Machine-learning estimates, not calculations

- wurtzite GaN, Sb-on-Ga substitution with the Ta-on-Ga substitution as its nearest neighbour: surrogate HSE06 (remark: shallow levels aren't counted) ε(+4/+3) above the valence band maximum 1.62 eV
- HfO2 (Pca21), vacancy-mediated Fe diffusion, polar orthorhombic, on Hf's site, paired with a vacancy of Hf, charge -3: estimated r2SCAN migration barrier 2.74 eV
- cubic In2O3, As_O-Ti_In pair: surrogate HSE06 binding energy (attraction positive) for As_O(+5) + Ti_In(+1) → As_O–Ti_In(+6) -0.81 eV
- α-Al2O3, Li-on-Al substitution and substitutional Cl on the O site on neighbouring sites: ML-estimated HSE06 binding energy at E_F = the conduction band's bottom 1.12 eV
- α-quartz SiO2, complex of substitutional Ag on the Si sublattice and Sc replacing a Si atom: ML-estimated HSE06 (remark: shallow levels aren't counted) transition level above valence band (0/-1) 1.83 eV
- wurtzite AlN, nearest-neighbour pair of the N monovacancy and a vacancy left by a missing N atom: surrogate HSE06 (remark: shallow levels aren't counted) transition level for 0/-1 relative to the VBM 4.56 eV
- beta-Si3N4 (P63/m), Na interstitial beside Nb in place of one Si atom: ML-predicted HSE06 (remark: shallow levels aren't counted) E(+1/0) − E_VBM 3.31 eV
- cubic Y2O3 (Ia-3), nearest-neighbour pair of the I-on-O substitution and P on the O sublattice: ML-HSE06 (remark: shallow levels aren't counted) transition level for +8/+6 relative to the VBM 0.64 eV
- beta-Ga2O3 (C2/m), selenium on the oxygen site next to a Cu_i interstitial: surrogate HSE06 stabilization energy of the pair in Se_O(+4) + Cu_i(+2) → Se_O–Cu_i(+6) -1.69 eV
- 2H-MoS2, 1NN complex of Lu occupying one Mo site with one As atom in place of a host S atom: ML-estimated HSE06 binding energy (positive if they attract) (As_S(0) + Lu_Mo(-1) + h⁺ → As_S–Lu_Mo(0)) 0.32 eV
- zinc-blende GaAs, interstitial N atom and the C-on-As substitution side by side: ML-estimated HSE06 (remark: shallow levels aren't counted) position of the 0/-1 level above the VBM 0.86 eV
- HfZrO4 (Pc), complex of a Li_Hf substitution and Si on the O site, an ordered alloy: surrogate HSE06 (remark: shallow levels aren't counted) transition level above valence band (+1/-1) 3.62 eV